Predictions of a model fitted to DFT for real and hypothetical materials.

Q: What does ML-DFT (r2SCAN) give for Ag3Sb (P21/c)?
A: The predicted energy gap is 0.00 eV.

Task: estimate the ML-r2SCAN+rVV10 result for F and H on each other's sites in monoclinic AsHF4 (No. 14) (charge: 0).
Answer: formation energy of a close antisite pair 0.48 eV

Q: What does ML-DFT (PBEsol) give for the (001) surface of Ca3Si (Cmcm)?
A: The surface energy is 0.61 J m⁻².

Q: What does ML-DFT (r2SCAN) give for orthorhombic LuIr2 (No. 63)?
A: The unscreened plasma frequency is 3.34 eV.

Q: What does ML-DFT (r2SCAN) give for hexagonal Ni9Ir4B (No. 194)?
A: The shear modulus G is 89 GPa.

Q: What does ML-DFT (r2SCAN) give for triclinic NaPTeO5 (No. 2)?
A: The ion-clamped dielectric constant is 3.25.

Task: estimate the ML-r2SCAN+rVV10 with HSE06 band edges result for Ag(111) on top of MgWO4(010) (wolframite type).
Answer: Schottky barrier height for electrons 0.97 eV

Q: What does ML-HSE06 + spin-orbit coupling give for Zn0.375Cd0.625Se/Si0.96875Ge0.03125 on InP(001) (remark: this method failed a lab check)?
A: The valence band offset of the first layer with respect to the second layer is -0.83 eV.

Q: What does ML-r2SCAN+U give for Mn4GeO10 (P42/m)?
A: The shear modulus G is 117 GPa.

Q: What does ML-DFT (r2SCAN) give for cubic AgTe (No. 216)?
A: The unscreened plasma frequency is 5.37 eV.

Task: estimate the ML-r2SCAN+U result for triclinic ordered Sr0.5Ca3.5Zr2.5Ti1.5O11 (No. 1).
Answer: effective mass of holes 7.1 m_e

Q: What does ML-r2SCAN+rVV10 give for the triclinic C10H12CuN8O (11-1) surface (No. 2)?
A: The surface energy is 0.18 J m⁻².

Task: estimate the ML-r2SCAN+rVV10 result for a cubic CoGa(110)/face-centered cubic Au(111) stack (remark: this method failed a lab check).
Answer: ideal work of separation 2.64 J m⁻²

Q: What does ML-r2SCAN+rVV10 give for BL Nb3RhI8 (remark: this method failed a lab check)?
A: The W_sep is 0.248 J m⁻².

Task: estimate the ML-r2SCAN+D4 result for orthorhombic NSe5 (No. 63).
Answer: predicted energy gap 0.00 eV

Task: estimate the ML-hybrid DFT (HSE06) result for trigonal SrSiAs2 (No. 164).
Answer: predicted energy gap 0.17 eV